Predictions of a model fitted to DFT for known or invented materials

When the (103) surface of KAlO2 in I-42d is calculated with ML-RPBE, the adsorption energy of atomic hydrogen at the GGA-RPBE level is -0.32 eV.
We ran ML-DFT-r2SCAN on monoclinic BeCl2·2H2O in C2/c and found that its static ε_r is 4.85.
When amorphous Ta71Al29 oxide is calculated with ML-r2SCAN with HSE06's shift (remark: a learned potential made the glass; this method failed a lab check), the predicted Tauc gap is 4.79 eV.
We ran ML-DFT-r2SCAN on orthorhombic CsZn2F5 in Cmcm and found that its high-frequency dielectric constant is 2.36.
We ran ML-r2SCAN with hybrid band edges on Si2Ta2O9 on WSe2 monolayer (remark: a learned potential made the glass; this method failed a lab check) and found that its ΔE_c (Si2Ta2O9 minus WSe2) is 0.55 eV.
We ran ML-DFT-r2SCAN on a-Sn20.3Ti13O66.7 (remark: a learned potential made the glass) and found that its static dielectric constant ε_0 is 18.2.
When amorphous As28Ga16S56 is calculated with ML-r2SCAN with HSE06's shift (remark: a learned potential made the glass; this method failed a lab check), the predicted Tauc gap is 1.84 eV.
We ran ML-r2SCAN+rVV10 with HSE06 band edges on a KLaO2(0001)/Bi2Te2Se(0001) junction and found that its valence-band offset (KLaO2 minus Bi2Te2Se) is 0.43 eV.
We ran ML-r2SCAN+rVV10 on a monoclinic Li2Ca6Mg3PtS12(011) slab in C2 and found that its E_surf is 0.72 J/m².
We ran ML-r2SCAN+rVV10 on tetragonal YSi2(001) grown on CaMoO4(001) (remark: this method failed a lab check) and found that its ideal work of separation is 0.78 J/m².
When gallium-site scandium (ScGa) in orthorhombic La3GaO6 in Cmc2_1 is calculated with ML-DD-RSH-CAM (remark: further charges may be stable), the (0/-) charge transition level above the VBM is 6.02 eV.
When Zn8Ge18O41(BO3)2 in C2 is calculated with ML-DFT-r2SCAN, the static ε_r is 7.8.
When rhombohedral C2H30SrO18S2 in R-3 is calculated with ML-r2SCAN+rVV10, the formation enthalpy is -1.09 eV atom⁻¹.
When a monoclinic CsTeH3(011) slab in P2_1/m is calculated with ML-r2SCAN+rVV10, the ionization energy is 4.56 eV.
When the Na(110)/AgAlS2(101) interface is calculated with ML-r2SCAN+rVV10 with HSE06 band edges (remark: this method failed a lab check), the n-SBH is 0.84 eV.
We ran ML-DFT-HSE06 on S on P's site in CdAsPS in R3m (remark: further charges may be stable) and found that its (+/0) charge transition level above the VBM is 0.99 eV.